Compound & Space group & Case & Functional & Remark & Result \\
\hline
amorphous Hf32As21Sn4Se43 & - & - & ML-r2SCAN+rVV10 & a learned potential made the glass & ΔE_f -1.04 eV per atom \\
GaIrV₂O₈ & C2/c & (100) surface plane, from the bulk band edges & ML-r2SCAN+U & - & valence band maximum below the vacuum level 6.43 eV \\
IrPt3 & P4/nmm & - & ML-r2SCAN & - & modulus of rigidity (G) 88 GPa \\
InAs0.875Sb0.125/AlAs0.25Sb0.75 on In0.125Al0.875Sb(001) & - & - & ML-HSE06+SOC & this method failed a lab check & conduction band discontinuity ΔE_c (positive if higher in AlAs₀.₂₅Sb₀.₇₅) 1.20 eV \\
BaIn₂GeSe₆ & I422 & - & ML-HSE06+D3 & - & estimated bandgap energy 2.33 eV \\
Tm₃S₂ & P-3m1 & (0001) surface plane & an ML model of the study of adsorption in HSE06 (starting from r2SCAN's structures) & - & energy of hydrogen adsorption with the Heyd–Scuseria–Ernzerhof (HSE06) functional -1.37 eV \\
Ru₃P₄ & Pmn2₁ & (210) surface plane & ML-r2SCAN & - & WF 4.96 eV \\
Lu₂MgPtO₆ & P2₁/c & (10-2) surface plane & ML-r2SCAN & - & valence band maximum below the vacuum level 4.78 eV \\
amorphous Si50Ca22Mg19B9 oxynitride with 28% N & - & - & ML-r2SCAN & a learned potential made the glass & static relative permittivity 8.6 \\
orthorhombic Co₂Si(001) deposited on orthorhombic Ru₄Si₃(001), fit 2 & - & - & ML-r2SCAN+rVV10 & this method failed a lab check & W_sep 4.31 J m⁻² \\
amorphous Ho₀.₇Ta₀.₃O₁.₈–GaN interface & - & - & ML-r2SCAN with hybrid band edges & a learned potential made the glass; this method failed a lab check; 4f levels left out & conduction band discontinuity (barrier for electrons) 1.63 eV \\
rhombohedral SrCeN₂(10-14) contacted by hexagonal La(0001) & - & - & ML-r2SCAN+rVV10 with HSE06 band edges & this method failed a lab check & n-SBH 0.33 eV \\
Ba₂In₄Fe₃Si₂O₁₆ & P2₁/c & - & ML-r2SCAN & - & estimated bandgap energy 0.66 eV \\
NaSbO₃/KTa₀.₂₅Sb₀.₇₅O₃ heterojunction, (001) orientation, at the in-plane lattice constant of SrHfO₃ & - & - & an ML model of a dielectric-dependent hybrid+SOC & this method failed a lab check & valence band discontinuity ΔE_v (positive if higher in NaSbO₃) -0.09 eV \\
NaZnSiVN4 & I-4 & - & ML-r2SCAN & - & high-frequency dielectric constant ε_∞ (r2SCAN) 6.38 \\
L10 NbIr(101) deposited on cubic BaZrO₃(100), fit 2 & - & - & ML-r2SCAN+rVV10 & this method failed a lab check & W_sep 2.07 J m⁻² \\
Cr4Co4Ir3 & R-3m & - & ML-r2SCAN & - & modulus of rigidity (G) 112 GPa \\
Li₂Mg₃Te₄ & Pm & - & ML-r2SCAN+rVV10 & without LO-TO splitting & highest optical phonon frequency at Γ 346 cm-1 \\
Pm-3m CsCl(110) on I-42d AgGaSe2(101) & - & - & ML-r2SCAN+rVV10 with HSE06 band edges & - & valence band discontinuity ΔE_v (positive if higher in CsCl) -2.06 eV \\
In₂TeSe & I-42d & - & ML-r2SCAN+rVV10 & - & average LTC at room temperature excluding isotope scattering, from r2SCAN Boltzmann transport calculations 2.48 W/(m K) \\
Ba2Zr4CoCuF26 & P1 & - & ML-r2SCAN & - & m_h* 34 mₑ \\
MnZr2O5 & Cmcm & (041) surface, from the bulk band edges & ML-HSE06 & - & valence band maximum below the vacuum level 6.09 eV \\
RbBa₂GeO₄F & I4/mcm & - & ML-r2SCAN & - & m_h* 3.3 mₑ \\
monolayer PtS2 on Zn(10-10) & - & - & ML-r2SCAN+rVV10 with HSE06 band edges & this method failed a lab check & n-SBH 0.78 eV \\
BaCa₅Se₃S₄ & P-3m1 & - & ML-r2SCAN & - & bulk modulus K 48.8 GPa \\
Zn0.6875Mg0.3125Se/GaP0.25Sb0.75 on InP(001) & - & - & ML-HSE06+SOC & this method failed a lab check & conduction band discontinuity ΔE_c (positive if higher in GaP₀.₂₅Sb₀.₇₅) 0.08 eV \\
Hf2PdAl & Fm-3m & - & ML-r2SCAN+rVV10 & - & modulus of rigidity (G) 25.0 GPa \\
Mg₂AuGa & Fm-3m & - & ML-r2SCAN & - & plasma frequency ω_p 8.56 eV \\
NaMg₂GaTe₄ & Pc & - & ML-r2SCAN+rVV10 & - & heat of formation -0.83 eV per atom \\
Na₂SnSiS₄ & P1 & - & ML-r2SCAN & without LO-TO splitting & highest optical phonon frequency at Γ 531 cm-1 \\
Sb₈Se₉ & R-3m & Se interstitial migration, path: the easiest & ML-r2SCAN+rVV10 on a learned potential's paths & - & migration energy 0.49 eV \\
Ca₆Bi₂Al & Immm & (110) surface plane & ML-r2SCAN & - & surface energy γ 0.58 J m⁻² \\